Machine-learning estimates for known or invented materials

The Ge_Ga defect in ZnGa2GeAs4 [I-42m] was studied in ML-HSE06 (remark: further charges may be stable), where its charge-state transition level (0/+) referenced to the VBM equals 1.17 eV.

Within ML-r²SCAN, ScCrO4Cl [P-1] is found to have a CBM effective mass of 2.73 m_0.

the SiGe (65.625% Ge)–SiGe (34.375% Ge) heterointerface on a (001) Si0.875Sn0.125 substrate was studied in ML-HSE06 with spin–orbit coupling (remark: this method failed a lab check), where its valence-band offset (Si0.34375Ge0.65625 minus Si0.65625Ge0.34375) equals 0.20 eV.

Within an ML model of a dielectric-dependent hybrid with spin–orbit coupling, the PbTiO3–LaLuO3 heterointerface on a (001) NaSbO3 substrate (remark: this method failed a lab check) is found to have a valence-band offset (PbTiO3 minus LaLuO3) of 0.60 eV.

Within ML-r2SCAN+rVV10, bilayer TlSiSe3 (remark: this method failed a lab check) is found to have an interlayer separation energy of 0.280 J m-2.

Within ML-r²SCAN, Ni8Ge7Si [Pm] is found to have an electrical resistivity at 300 K of 12.8 micro-ohm cm.

Within ML-r2SCAN+rVV10, C13H13F3O2 [P-1] is found to have a hole effective mass of 11.7 m_0.

V3Pt on CdS(0001) was studied in ML-r2SCAN with HSE06 band edges (remark: this method failed a lab check), where its Schottky barrier height for electrons equals -0.17 eV.

Within ML-r2SCAN with HSE06's shift, amorphous In10Te81Se9 (remark: a learned potential made the glass; this method failed a lab check) is found to have a predicted optical gap E_opt from Tauc extrapolation of 0.59 eV.

the SrY2O4(100)/MoSe2(0001) heterointerface, lattice match 2 was studied in ML-r2SCAN+rVV10 with HSE06 band edges, where its valence-band offset (SrY2O4 minus MoSe2) equals -0.06 eV.

Interstitial H in BaThS3 [Cmcm] was studied in an ML model of the study of a defect (r2SCAN, against HSE06's band edges) (remark: further charges may be stable), where its E_f(defect) at EF = (EV + EC)/2 for the most favorable chemical potentials equals 0.92 eV.

Al0.0625Ga0.9375As/GaAs0.3125P0.6875 on GaAs0.4375Sb0.5625(110) was studied in ML-HSE06 with spin–orbit coupling (remark: this method failed a lab check), where its valence-band offset (Al0.0625Ga0.9375As minus GaAs0.3125P0.6875) equals 0.11 eV.

Within ML-HSE06, the H_i defect in trirhenium nonaiodide [P2_1/m] (remark: further charges may be stable) is found to have a charge-state transition level (0/+) referenced to the VBM of 0.55 eV.

Within ML-r2SCAN+rVV10, BL AlGeS (remark: this method failed a lab check) is found to have an interlayer separation energy of 0.249 J m-2.

Ge1Se25S74 glass was studied in ML-r2SCAN+rVV10 (remark: a learned potential made the glass), where its density ρ equals 2.58 g/cm³.

Within ML-r²SCAN, SmNiNa4 [Cmcm] is found to have an electrical resistivity at 300 K of 27.7 micro-ohm cm.

Within ML-r²SCAN, glassy Hf56Ca22Ta22 (remark: a learned potential made the glass; the modulus is about 15% above a fully relaxed glass's) is found to have an elastic modulus of 56 GPa.

Within ML-r²SCAN, zinc diphosphide [P4_32_12] is found to have an optical dielectric constant of 8.9.

Zr50Bi29S21 glass was studied in ML-r2SCAN+rVV10 (remark: a learned potential made the glass), where its formation energy per atom equals -0.74 eV per atom.

the Li2Te(111)/Ge(111) heterointerface was studied in ML-r2SCAN+rVV10 with HSE06 band edges, where its valence-band offset (Li2Te minus Ge) equals -1.37 eV.

Within ML-r²SCAN, ScRh on Cd2SeTe(001) is found to have an interfacial energy of 0.10 J m-2.

Within an ML model of a dielectric-dependent hybrid with spin–orbit coupling, the KTa0.75Nb0.25O3–BiAlO3 heterointerface on a (001) SrTiO3 substrate (remark: this method failed a lab check) is found to have a valence-band offset (KTa0.75Nb0.25O3 minus BiAlO3) of -0.69 eV.

Within ML-r2SCAN+rVV10, 78GeO2·13Ga2O3·9ZnO glass (remark: a learned potential made the glass) is found to have an elastic modulus of 60 GPa.

YBeGaFe4B3 [Cmcm] was studied in ML-r²SCAN (remark: without LO-TO splitting), where its highest optical phonon frequency at Γ equals 759 1/cm.